Machine-learned estimates follow: all values approximate what the named method would give, and none is a calculation or measurement. Some random noise has been added.

Result for Ag(001) on PtCoO$_{2}$(01$\bar{1}$2) (delafossite type) with 10.4 aluminum atoms per square nanometre between them (remark: not checked against measurements), estimated DFT-r2SCAN level, film-substrate work of separation (including relaxation, with the impurity remaining on the surface where it is more stable): 1.8 J/m².
As for an interstitial lithium atom placed at the Pd$_{2}$Ge-on-Ge(111) interface (remark: an idealized interface), the segregation energy (minimum dopant energy over interface sites minus its energy within the semiconductor) with estimated DFT-r2SCAN comes out at -1.5 eV.
What does estimated DFT-r2SCAN give for the relaxed work of separation (impurity left on the energetically preferred surface) of V-terminated SrVO$_{3}$(001) (cubic perovskite type) covered first with 11.0 atoms of boron per square nanometre and then with Cd(0001) (remark: not checked against measurements)? 1.1 J/m².
Our estimated DFT-r2SCAN estimate of the interfacial segregation energy for an interstitial palladium atom sitting between the amorphous Ba$_{0.8}$La$_{0.2}$O$_{1.1}$ film and the Si(001) surface (remark: an idealized interface; a learned potential made the glass) is -0.38 eV.
For the interfacial segregation energy for an interstitial nickel atom at the interface that Si(111) forms with Cd (remark: an idealized interface), the estimated DFT-r2SCAN value is -0.90 eV.
Evaluating the relaxed film-substrate work of separation for the Ru(0001)/V-terminated VB$_{2}$(0001) (aluminium diboride type) interface with 3.7e14 atoms/cm² of chromium (remark: not checked against measurements) with estimated DFT-r2SCAN gives about 4.2 J/m².
For the beryllium-on-Si substitution at the interface that SiGe(110) forms with NbSi$_{2}$ (remark: an idealized interface), estimated DFT-r2SCAN gives the bulk-to-interface transfer energy (dopant energy at the best interface site minus that in the semiconductor) as -1.4 eV.
According to estimated DFT-r2SCAN, the best-site segregation energy for the Nb$_{3}$Ge (A15)/Si(001) heterointerface hosting the aluminum interstitial (remark: an idealized interface) equals -2.6 eV.
The estimated DFT-HSE06 data give the E_b for neutral pair from neutral constituents (energy cost of separating the pair) for the Sb-Zn pair (Sb_Ti–Zn_i) in rutile (titanium dioxide) as 0.2 eV.
The relaxed work of separation for the Ag(001)-on-HfSi(111) (FeB type) interface carrying sulfur at 0.17 monolayer coverage (remark: not checked against measurements), according to estimated DFT-r2SCAN, is about 1.3 J/m².
When the Al_{Ge}-Cr_{Ge} complex in zincblende SiGe (alloy in an ordered configuration) is treated with estimated DFT-HSE06, the association energy (neutral pair from neutral constituents, positive if bound) is 0.26 eV.
